Properties predicted by machine learning for possibly hypothetical materials (not simulated directly)

| Compound | Space group | Functional | Energy separation of the spin-split conduction bands [meV] |
|---|---|---|---|
| Mo2RhSbO8 | C2/c, #15 | ML-r2SCAN + SOC | 0.0 |